ML-r2SCAN meta-GGA predicts that Sn14FeTiMg (space group I4/mmm) has a d ln μ/d ln V of the magnetic moment μ of 1.7.

ML-r2SCAN meta-GGA gives Ag6In2Zn5La10 (space group Cmc21) a minimum Drude plasma frequency over polarization directions of 1.4 eV.